Machine-learning estimates, not calculations

crystal, case, theory, binding energy (energy cost of separating the pair) for Al(Hf)′ + Mn(i)• -> (Al(Hf)–Mn(i))× [eV]
baddeleyite-type hafnium oxide, Al(Hf)–Mn(i), estimated HSE06 hybrid DFT, 1.28